Crystal	Symmetry	Functional	Result
Rb3AgS2	C2/m, monoclinic	ML-HSE	electronic permittivity 3.17
Si6Ge3Sb8As4	C2/c, monoclinic	ML-r²SCAN	electronic permittivity 13.6
Au2GaAs3S12	P-42m	ML-r²SCAN	electronic permittivity by r2SCAN 5.55
LaNi3(CN2)2F5	Cm	ML-r²SCAN	electronic permittivity by r2SCAN 3.65
α-CoC4N6	-	ML-HSE	electronic permittivity 2.83
MgSiS3	P21/m, monoclinic	ML-HSE	electronic permittivity 4.43
Ca3TiN3	Cmcm, orthorhombic	ML-r²SCAN	electronic permittivity 7.53
Al5Ag5Sn5Te8Se12	P-1, triclinic	ML-r²SCAN	electronic permittivity by r2SCAN 8.1
Mg8Hg4Se9S3	C2221, orthorhombic	ML-r²SCAN	electronic permittivity by r2SCAN 5.49
BeSiSbP	Cm	ML-HSE	electronic permittivity 10.2
Cu2H13C8I2N5	Pmc21, orthorhombic	ML-r²SCAN and r²SCAN+rVV10	electronic permittivity 3.19
Ca3La6AgF26	C2/m	ML-r²SCAN+U and HSE06	electronic permittivity 2.51
Zn3Al5Sn4O11N5	P21/m, monoclinic	ML-r²SCAN	electronic permittivity by r2SCAN 4.22
Y2Mo3O12	P-421m, tetragonal	ML-r²SCAN	electronic permittivity 3.24
Sr2Sc2O5	Pnna, orthorhombic	ML-r²SCAN	electronic permittivity 3.81
Ba3InO4Cl	I4/mcm, tetragonal	ML-HSE	electronic permittivity 3.61
CsNaZn3O4	Cm	ML-r²SCAN	electronic permittivity 3.81
PbSc6O4(PO4)4	P-1, triclinic	ML-HSE	electronic permittivity 3.45
PaGa2SnF12	Ibam, orthorhombic	ML-r²SCAN	electronic permittivity 2.54
Ba8Sn3Sb4O24	P63, hexagonal	ML-r²SCAN	electronic permittivity by r2SCAN 3.75
YAlSi2O7	C2, monoclinic	ML-HSE	electronic permittivity 2.94
IrInH6	C2, monoclinic	ML-r²SCAN	electronic permittivity 4.99
Zr3SnSi4O12	I212121, orthorhombic	ML-HSE	electronic permittivity 4.24
AgNpTeO6	P-31c, trigonal	ML-r²SCAN	electronic permittivity 4.87